Machine-learning estimates, not calculations

Within estimated HSE06, interstitial Cr beside Ge replacing an In atom in crystalline InGaZnO4, with Ga and Zn ordered in rows is found to have a binding energy with the Fermi level at the valence band's top of -1.01 eV.
Within ML-estimated HSE06, Ge on Al's site next to a vacancy of Al in θ-Al2O3 is found to have a binding energy (positive if they attract) (Fermi level at the conduction band's bottom) of -0.8 eV.
Within ML-predicted HSE06, a single Cu interstitial and P on the Si sublattice on neighbouring sites in alpha-quartz SiO2 is found to have a pair binding energy at total charge -2 of 0.47 eV.
The Be_i-F_i complex in rock-salt MgO was studied in ML-predicted HSE06, where its energy lowering upon pairing, Be_i(+2) + F_i(0) → Be_i–F_i(+2) equals 0.48 eV.
Within ML-estimated HSE06, the Si_Hf-C_i complex in HfO2 (Pca21) is found to have a pair binding energy for a Fermi level at the host's own trapped hole's level of 1.39 eV.
Within ML-estimated HSE06, a nearest-neighbor pair of substitutional Sn on the W sublattice and I substituting for Se in bulk 2H-WSe2 is found to have a complex binding energy for total charge -1 of 0.94 eV.
Interstitial F in the first coordination shell of F substituting for O in wurtzite ZnO (P63mc) was studied in ML-HSE06, where its defect-pair binding energy for F_O(+1) + F_i(-1) → F_O–F_i(0) equals 1.1 eV.
Within ML-predicted HSE06, substitutional Na on the Sn site and an extra F atom between lattice sites side by side in romarchite (SnO) is found to have an equilibrium binding energy at the conduction band's bottom of 0.29 eV.
Within ML-predicted HSE06, substitutional barium on the scandium sublattice next to substitutional iron on the scandium sublattice in cubic Sc2O3 is found to have a neutral complex dissociation energy of 0.92 eV.
The V_Ga-V_Ga pair in monoclinic Ga2O3 was studied in ML-HSE06, where its binding energy (positive if they attract) (Fermi level at the host's own trapped hole's level) equals 0.54 eV.
Within ML-predicted HSE06, a vacancy on the Si sublattice next to interstitial K in Si2N2O (Cmc21) is found to have a fixed-charge binding energy for v_Si(-2) + K_i(+1) → v_Si–K_i(-1) of 3.68 eV.
A single Be atom replacing B in the first coordination shell of Ti substituting for B in bulk hexagonal BN was studied in ML-estimated HSE06, where its stabilization energy of the pair in Be_B(-1) + Ti_B(0) → Be_B–Ti_B(-1) equals 0.25 eV.